Calculated results with some random noise added

Within approximate DFT-HSE06, the Mg<sub>Hf</sub>–N<sub>O</sub> complex in monoclinic hafnium oxide (space group P2<sub>1</sub>/c) (remark: Mg_Hf–N_O(+3) has rearranged away from the named sites; the host may rearrange around N_O(+3)) is found to have a binding energy of the complex for Mg<sub>Hf</sub><sup>0</sup> + N<sub>O</sub><sup>3+</sup> -> (Mg<sub>Hf</sub>–N<sub>O</sub>)<sup>3+</sup> (isolated defects minus complex) of 3.52 eV.
Ge on Ga's site next to Ge on Ga's site in wurtzite GaN (space group P63mc) was studied in approximate DFT-HSE06, where its binding energy of the complex for neutral pair from neutral constituents (isolated defects minus complex) equals -0.48 eV.
The Se<sub>Si</sub>–Se<sub>Si</sub> complex in silicon (Si) was studied in approximate DFT-HSE06, where its binding energy of the complex for Se<sub>Si</sub><sup>+</sup> + Se<sub>Si</sub><sup>+</sup> -> (Se<sub>Si</sub>–Se<sub>Si</sub>)<sup>2+</sup> (isolated defects minus complex) equals 1.76 eV.
The Cl<sub>C</sub>–V<sub>C</sub> complex in 4H-silicon carbide (space group P6<sub>3</sub>mc) was studied in approximate DFT-HSE06 (remark: Cl_C–v_C(+4) may not be converged), where its binding energy of the complex for Cl<sub>C</sub><sup>3+</sup> + V<sub>C</sub><sup>+</sup> -> (Cl<sub>C</sub>–V<sub>C</sub>)<sup>4+</sup> (isolated defects minus complex) equals -0.32 eV.